Estimates, from a fitted model

Columns: ML-estimated melting point [K]; ML-estimated volume per atom [Å³]; ML-estimated Debye temperature θ_D [kelvin]
In2Mn2O11W2 1582 12.0 403
Si40H42 527 17.1 388
IN 346 28 120
Ir2Si9 1447 15.2 452
CsSrI3 899 48 110
BaBrCl 1115 31 197
Cl6Eu2Fe 967 25 214
YNiSi2 1716 16.2 476
Mn2Cu 1319 13.4 396
R-3m Ga2Ni3Se2 1044 15.5 266
BHg4Rh2Ru2 1142 16.1 222
F6FeK3 1063 16.4 327
CdGeSe4Zn 1157 25 220
Ca2Ga2Se5 1281 25 230
iridium triiodide 829 32 127
Be2Ge2La3Sb7 1266 26 250
Ge3Rh2 1337 15.7 340
TbK3I6 898 44 116
HfIr 3069 17.2 233
AgNi 1286 13.9 291
Sn3Sr 940 28 196
S9Ta2Zn4 1349 21 240
CrRu 1963 13.1 431
Cs6F15Pr2Sm 1197 22 196
ErS3 1421 21 260
O7Sc2Sn2 2127 11.6 600
LiRu2 1602 14.2 362
PZn 1174 17.5 380
SbTe 846 32 172
P9Pt11Ta5W3 1580 14.8 253
I3KMn 773 37 121
Br8Pd2Tl2Zn 595 31 120